Source of all values: a machine-learned model estimating the named method's output, not calculations or measurements. Some random noise has been added.

What does ML-hybrid DFT (HSE06) give for the interstitial-to-cluster binding energy of a dopant-vacancy complex of composition Ge4V in diamond cubic silicon after capturing one Cu atom in an interstitial position (remark: all defects neutral)? 3.3 eV.
For the Cu(001)/C-terminated tungsten carbide-type WC(0001) interface with C impurities at 7.8e14 cm⁻² (remark: not checked against measurements), ML-DFT (r2SCAN) gives the relaxed work of separation (impurity left on the energetically preferred surface) as about 1.6 J/m^2.
The entry for the aluminum interstitial complexed with nickel incorporated on the silicon sublattice in zinc-blende SiGe (F4̄3m, alloy with ordered site occupancy) records the ML-hybrid DFT (HSE06) binding energy of the complex (> 0 is attractive) for neutral pair from neutral constituents as 2.6 eV.
The ML-r2SCAN+rVV10 value of the interfacial work of separation (both surfaces relaxed, impurity retained by the one that binds it more strongly) for an interface holding 9.2e14 atoms/cm² of N between Ag(001) and rock salt-type TiN(110) (remark: this method has passed no lab check, and failed one on pairs that react) is about 1.6 J/m^2.
In the ML-DFT (r2SCAN) description of interstitial Sc at the Si(110) face beneath a layer of TiAl₂ (remark: an idealized interface), the segregation energy per dopant atom is about -2.59 eV.
Evaluating the segregation energy per dopant atom for Cr at an interstitial site at the WSi₂/SiGe(100) interface (remark: an idealized interface) with ML-DFT (r2SCAN) gives -2.3 eV.
According to ML-hybrid DFT (HSE06), the Eb (neutral defects, isolated defects minus complex) for C on O's site next to Ta on In's site in bixbyite In2O3 (Ia-3) equals 1.57 eV.
Going by ML-DFT (r2SCAN), the segregation energy (dopant energy at the best interface site minus that inside the semiconductor) for LaPt₅ on Ge(111) with one Sb atom in place of a host Ge atom at the interface (remark: an idealized interface) should be about -1.1 eV.
